Calculated results with some random noise added

With approximate HSE06, we obtain for Al on Hf's site next to Ta on Hf's site in o-HfO2 (Pca21) (remark: some electrons of Al_Hf–Ta_Hf(-3) may be the host's own) a transition level above valence band (-2/-3) of 5.16 eV.
With approximate HSE06, we obtain for Ge on Si's site next to interstitial Co in silicon (remark: at or just beyond a band edge in HSE06) a +1/0 charge-state transition energy above the VBM of 0.73 eV.